ScNb4Al4ZnGaSn (P4/nmm)
functional: ML-DFT-r2SCAN
G: 76 GPa

MgCd4Se5 (P3m1), V on Cd's site, in the growth that favours it most
functional: ML-r2SCAN with HSE06 band edges
remark: further charges may be stable
ΔHf (EF = E_VBM + Eg/2): 0.81 eV

polar orthorhombic hafnia-type ZrO2(110)–CuAu(101) interface
functional: ML-r2SCAN+rVV10 with HSE06 band edges
φBn: 2.48 eV

silicon-antimony-sulfur glass (7 at.% Si, 56 at.% Sb and 37 at.% S)
functional: ML-DFT-r2SCAN
remark: a learned potential made the glass
εs: 26.6

Cu2MgO4 (#227), temp. 300 K
functional: ML-DFT-r2SCAN
phonon thermal conductivity of the isotopically pure crystal: 33 W/m-K

Co3NiSn3Pt2 (Pm-3m)
functional: ML-DFT-r2SCAN
Drude plasma energy ħΩ_p: 3.97 eV

BaY2ZnTe5 (#140)
functional: ML-DFT-HSE06
predicted band gap: 0.78 eV

SrO(110)–Au(001) interface
functional: ML-r2SCAN+rVV10 with HSE06 band edges
φBn: 2.43 eV